According to ML-HSE06 + SOC, a CdMgTe (Cd content 56.25%)/Hg0.5Mg0.5Se0.125Te0.875 heterostructure, strained to Hg0.4375Cd0.5625Te (001) (remark: this method failed a lab check) has a conduction band offset (Hg0.5Mg0.5Se0.125Te0.875 relative to Cd0.5625Mg0.4375Te) of -0.67 eV.